ML-r2SCAN+rVV10 with HSE06 band edges predicts that I4/mmm Ba2SnO4(001) on P3221 SiO2(10-10), fit 3 has a VBM of Ba₂SnO₄ relative to SiO₂ of 1.37 eV.

ML-r2SCAN+rVV10 predicts that amorphous TiLaKZrOx (Ti:La:K:Zr = 46:25:19:10) (remark: a learned potential made the glass) has a Young's modulus E of 79 GPa.

ML-RPBE gives the (111) face of Y₄Zr₃O₁₂ (P-1) a RPBE E_ad(CO) of -0.31 eV.

ML-r2SCAN with hybrid band edges gives a 1L-WSe₂ channel with an amorphous Si₀.₆Dy₀.₄O₁.₈ dielectric (remark: a learned potential made the glass; this method failed a lab check; 4f levels left out) a conduction band discontinuity (barrier for electrons) of 2.04 eV.

ML-r2SCAN, quasi-harmonic to first order predicts that Ce₂ZnTe₄ (Fd-3m) has a r2SCAN-calculated average linear thermal expansivity at T = 300 K of 10.0 10⁻⁶/K.

ML-r2SCAN predicts that an amorphous SiO₂/HfO₂ gate stack with 75% Ce–25% Ti oxide dipole layer (remark: a learned potential made the glass; this method failed a lab check; the HfO2 is largely crystalline) has a threshold voltage shift of -0.449 V.

ML-r2SCAN+rVV10 predicts that amorphous Si64P21Al15 oxide (remark: a learned potential made the glass) has a Young's modulus E of 65 GPa.

an ML model of a dielectric-dependent hybrid+SOC gives Sr0.5Pb0.5Hf0.75Ge0.25O3/CaZr0.75Ti0.25O3 on SrZrO3(001) (remark: this method failed a lab check) a VBM of Sr₀.₅Pb₀.₅Hf₀.₇₅Ge₀.₂₅O₃ relative to CaZr₀.₇₅Ti₀.₂₅O₃ of 0.90 eV.

ML-r2SCAN+U gives BiFe₃O₆ (R-3) (remark: without LO-TO splitting) an ω_max(Γ) of 673 1/cm.

ML-HSE06 predicts that the (101) face of orthorhombic La₂TiO₅ (from the bulk band edges) has a VBM depth below vacuum of 6.48 eV.

ML-r2SCAN with HSE06 band edges gives a Ba vacancy (VBa) in barium iodate (Pa-3) (remark: further charges may be stable) a (0/+) charge transition level above the VBM of 1.11 eV.

ML-r2SCAN+rVV10 with HSE06 band edges predicts that S on Se's site in HgSe2 (I4122) (remark: further charges may be stable) has a (0/+) charge transition level above the VBM of 0.01 eV.

ML-r2SCAN with HSE06's shift gives amorphous aluminum boron oxide (Al₀.₇₃B₀.₂₇O₁.₅) (remark: a learned potential made the glass; this method failed a lab check) an estimated Tauc bandgap E_g of 6.12 eV.

ML-r2SCAN+rVV10 gives Cu₂ZnHfSe₃S (P1) a bulk modulus of 64 GPa.

ML-HSE06 gives Au₂PtSi (P4/mmm) an estimated bandgap of 0.00 eV.

ML-r2SCAN+rVV10 gives P63/mmc Mo2GaC(0001) on P63mc CdSe(11-20) (remark: this method failed a lab check) an ideal work of separation of 2.31 J m-2.